Estimated by a model fitted to DFT

Formula	Space group	System	Functional	Remark	Result
zinc-blende Si<sub>0.5</sub>Ge<sub>0.5</sub>	-	nearest-neighbor H<sub>i</sub>–Cu<sub>i</sub> pair, modeled as an ordered alloy	ML-DFT-HSE06	-	binding energy of the complex (> 0 is attractive) for Fermi level at the valence band maximum -0.09 eV
monoclinic ZrO2	P21/c	Al on Zr's site next to interstitial K	ML-predicted DFT-HSE06	shallow levels aren't counted	(0/+1) defect level above the top of the valence band 0.68 eV
alpha-aluminium oxide	R-3c	nearest-neighbor Mn<sub>i</sub>–Mn<sub>i</sub> pair	ML-predicted DFT-HSE06	shallow levels aren't counted	(−2/−1) defect level below the bottom of the conduction band 0.34 eV
rutile SnO2	P42/mnm	P on O's site next to interstitial Ni	surrogate DFT-HSE06	-	binding energy of the complex (> 0 is attractive) for (P<sub>O</sub>–Ni<sub>i</sub>) (q = +3) from P<sub>O</sub> (q = +1) + Ni<sub>i</sub> (q = +2) 0.09 eV
MgO (magnesia)	Fm-3m	nearest-neighbor Cl<sub>i</sub>–B<sub>Mg</sub> pair	surrogate DFT-HSE06	-	binding energy of the complex (> 0 is attractive) for neutral defects 4.03 eV
zinc-blende AlAs	F-43m	Ti on Al's site next to interstitial H	ML-predicted DFT-HSE06	-	binding energy of the complex (> 0 is attractive) for (Ti<sub>Al</sub>–H<sub>i</sub>) (q = 0) from Ti<sub>Al</sub> (q = +1) + H<sub>i</sub> (q = -1) 0.94 eV
monoclinic hafnium dioxide	-	nearest-neighbor Mn<sub>i</sub>–Si<sub>Hf</sub> pair	estimated DFT-HSE06	-	binding energy of the complex (> 0 is attractive) for (Si<sub>Hf</sub>–Mn<sub>i</sub>) (q = +1) from Si<sub>Hf</sub> (q = 0) + Mn<sub>i</sub> (q = +1) 1.54 eV
tetragonal strontium titanium oxide	-	nearest-neighbor W<sub>Ti</sub>–Si<sub>Sr</sub> pair	ML-predicted DFT-HSE06	shallow levels aren't counted	(0/+1) defect level above the top of the valence band 3.29 eV
wurtzite aluminium nitride	P6<sub>3</sub>mc	nearest-neighbor Nb<sub>Al</sub>–Ga<sub>Al</sub> pair	ML-estimated DFT-HSE06	shallow levels aren't counted	(−1/0) defect level above the top of the valence band 5.25 eV
GaP	F-43m	La migration by the interstitial mechanism, zinc-blende, charge +3	ML-estimated DFT-r2SCAN	-	migration barrier 1.47 eV
zinc-blende boron monoarsenide	-	B-vacancy-assisted migration of B-site La, charge state +3	ML-estimated DFT-r2SCAN	-	migration barrier 3.85 eV
wurtzite gallium(III) nitride	P6<sub>3</sub>mc	nearest-neighbor Zn<sub>Ga</sub>–Nb<sub>Ga</sub> pair	ML-DFT-HSE06	-	binding energy of the complex (> 0 is attractive) for (Nb<sub>Ga</sub>–Zn<sub>Ga</sub>) (q = 0) from Nb<sub>Ga</sub> (q = +1) + Zn<sub>Ga</sub> (q = -1) 0.66 eV
cubic indium(III) phosphide	F-43m	nearest-neighbor Fe<sub>i</sub>–Si<sub>P</sub> pair	ML-estimated DFT-HSE06	-	binding energy of the complex (> 0 is attractive) for (Si<sub>P</sub>–Fe<sub>i</sub>) (q = 0) from Si<sub>P</sub> (q = -1) + Fe<sub>i</sub> (q = +1) 0.57 eV
Cu2O	Pn-3m	Ga on Cu's site next to In on Cu's site	surrogate DFT-HSE06	-	binding energy of the complex (> 0 is attractive) for (Ga<sub>Cu</sub>–In<sub>Cu</sub>) (q = +1) from Ga<sub>Cu</sub> (q = +1) + In<sub>Cu</sub> (q = 0) 0.13 eV
wurtzite zinc(II) oxide	-	nearest-neighbor V<sub>O</sub>–La<sub>Zn</sub> pair	ML-predicted DFT-HSE06	-	binding energy of the complex (> 0 is attractive) for (La<sub>Zn</sub>–V<sub>O</sub>) (q = +1) from La<sub>Zn</sub> (q = +1) + V<sub>O</sub> (q = 0) 0.29 eV
CuAu-I ordered InGaAs2	P-4m2	W on Ga's site next to a vacancy of Ga, an ordered alloy	ML-estimated DFT-HSE06	-	binding energy of the complex (> 0 is attractive) for neutral defects 1.62 eV
YF3	Pnma	Br migration by the interstitial mechanism, orthorhombic, charge +1	ML-DFT-HSE06	-	migration barrier 0.97 eV
4H-carborundum	P6<sub>3</sub>mc	nearest-neighbor Cl<sub>i</sub>–Al<sub>Si</sub> pair	ML-predicted DFT-HSE06	-	binding energy of the complex (> 0 is attractive) for Fermi level at the valence band maximum 0.82 eV
diamond-cubic carbon	-	C-vacancy-assisted migration of C-site Hf, charge state +2	ML-estimated DFT-r2SCAN	-	migration barrier 9.02 eV
zircon-type hafnium orthosilicate	-	Se<sub>i</sub> migration, charge state +2	ML-estimated DFT-r2SCAN	-	migration barrier 0.75 eV
alpha-quartz germanium oxide	P3<sub>1</sub>21	nearest-neighbor Y<sub>Ge</sub>–Fe<sub>Ge</sub> pair	estimated DFT-HSE06	-	binding energy of the complex (> 0 is attractive) for (Fe<sub>Ge</sub>–Y<sub>Ge</sub>) (q = +2) from Fe<sub>Ge</sub> (q = +1) + Y<sub>Ge</sub> (q = +1) 0.61 eV
A-type lanthanum(III) oxide	-	complex of vanadium at an interstitial site and a Li atom occupying a La lattice site	ML-estimated DFT-HSE06	shallow levels aren't counted	(0/+1) defect level below the bottom of the conduction band 2.01 eV
garnet Y<sub>3</sub>Al<sub>5</sub>O<sub>12</sub>	-	Nb<sub>i</sub> migration, charge state +3	ML-predicted DFT-HSE06	-	migration barrier 1.4 eV
BN	F-43m	Be migration by the interstitial mechanism, zinc-blende, charge +2	surrogate DFT-r2SCAN	-	migration barrier 1.54 eV